At the ML-r2SCAN+rVV10 level, amorphous yttrium lutetium oxide (Y0.73Lu0.27O1.5) (remark: a learned potential made the glass) shows a Young's modulus of 112 GPa.
According to ML-r2SCAN+rVV10, a-Al-Y-O (cation ratio Al:Y = 89:11) (remark: a learned potential made the glass) has a Young's modulus of 149 GPa.